Learned estimates of DFT results for possibly hypothetical materials (not simulated directly):

crystal & space group & functional & m$_{e}$* [mₑ] \\
\hline
ordered RbGe$_{0.5}$Si$_{0.5}$Te$_{2}$ & No. 19 & ML-r²SCAN+rVV10 & 0.78 \\
La$_{3}$Ge$_{6}$N$_{11}$ & No. 100 & ML-r²SCAN & 1.40 \\
KLi$_{6}$NpO$_{6}$ & No. 166 & ML-r²SCAN & 20.1 \\
K$_{2}$HgI$_{4}$ & No. 14 & ML-r²SCAN+rVV10 & 0.58 \\
Mg$_{2}$ZnCr$_{3}$S$_{3}$F$_{15}$ & No. 1 & ML-r²SCAN+U & 9.5 \\
RbNiTeS$_{3}$ & No. 12 & ML-r²SCAN+rVV10 & 1.28 \\
YbCaMnCl$_{4}$ & No. 198 & ML-r²SCAN & 1.10 \\
BaLaAuO2S & Cmcm & ML-r²SCAN+rVV10 & 0.77 \\
Na$_{2}$TaNpN$_{4}$ & No. 10 & ML-r²SCAN & 1.19 \\
NpGa$_{2}$O$_{6}$ & No. 12 & ML-r²SCAN+U & 5.7 \\
CsHf$_{6}$O$_{11}$N & No. 81 & ML-r²SCAN & 2.40 \\
Ca$_{2}$GdVO$_{6}$ & No. 12 & ML-r²SCAN & 1.29 \\